Estimates from a network trained on simulations for real and hypothetical materials (not simulated directly).

LaScO3/SrZr0.25Ti0.75O3 on BaSnO3(001); an ML model of a dielectric-dependent hybrid + SOC (remark: this method failed a lab check); electron barrier from the first layer into the second: -2.4 eV